To the reader: each result here is what a machine-learned model estimates the named functional would give, not a calculation or measurement. Some random noise has been added.

Going by ML-predicted DFT-HSE06, the binding energy (positive if they attract) (between neutral defects) for a defect pair of a N dopant on a Sb site and Cr in an interstitial position (N_Sb–Cr_i) in GaSb should be 2.5 eV.
For a system consisting of Au(001) on Hf-ended SrHfO3(101) with H at a coverage of 1/4 ML trapped beneath the film (remark: this method failed a lab check: a work of adhesion's change between two substrates), the ML-predicted r2SCAN+rVV10 relaxed interfacial work of separation is 1.28 J m⁻².
The short answer is that the ML-predicted r2SCAN+rVV10 work of separation for YOF(0001) coated with Co(0001), with an amount of Cr equivalent to 0.43 ML at the boundary (remark: this method failed a lab check: a work of adhesion's change between two substrates) is 1.1 J m⁻².
For the binding energy (positive if they attract) (between neutral defects) for a pair made of zinc at an interstitial site and a sodium-for-silicon substitution in zinc-blende Si₀.₅Ge₀.₅ (compositionally ordered alloy), the ML-predicted DFT-HSE06 value is 4.0 eV.
